Output of a DFT surrogate for materials that may not exist (not calculations):

Formula & Space group & Functional & Remark & Result \\
\hline
Cs2GeOSeS & C2/m, monoclinic & ML-r2SCAN+rVV10 & - & shear modulus 7.4 GPa \\
SrNb6O16 & Amm2, orthorhombic & ML-G0W0 with spin-orbit coupling & - & estimated Eg 3.22 eV \\
C2/m NbSb2(20-1) contact on P6_3/mmc MoTe2(0001) & - & ML-r2SCAN+rVV10 with HSE06 band edges & this method failed a lab check & electron Schottky barrier 0.65 eV \\
monolayer MoSi2N4 on Sb(01-12) & - & ML-r2SCAN+rVV10 with HSE06 band edges & this method failed a lab check & electron Schottky barrier 0.47 eV \\